These calculated values have been blurred a little, so none is exact

F on O's site next to Si on Y's site in cubic Y2O3 (space group Ia-3) was studied in approximate DFT-HSE06, where its pairing energy (isolated defects minus complex) for neutral defects equals 2.02 eV. Within approximate DFT-HSE06, a Mg dopant on a Ga site neighboring a Si dopant on a Ga site in gallium monoarsenide is found to have a pairing energy (isolated defects minus complex) for Mg_Ga′ + Si_Ga• ⇌ (Mg_Ga-Si_Ga)× of 0.67 eV. Within approximate DFT-HSE06, Cl on Se's site next to N on Se's site in 2H-WSe2 (space group P63/mmc) is found to have a pairing energy (isolated defects minus complex) for Cl_Se• + N_Se′ ⇌ (Cl_Se-N_Se)× of 0.81 eV. An Al dopant on a Si site neighboring a Be dopant on a Si site in 4H-carborundum was studied in approximate DFT-HSE06, where its (2-/3-) triple acceptor level above the valence band equals 1.48 eV.